# Properties predicted by machine learning for materials that may not exist

ScHfIn4 [F-43m] was studied in ML-r²SCAN, where its V/N equals 22.6 Å³/atom.